formula & symmetry & method & predicted band gap [eV] \\
\hline
At1 Mn1 O2 Sb1 & P2$_{1}$/m, no. 11 & ML-HSE06 hybrid DFT & 2.23 \\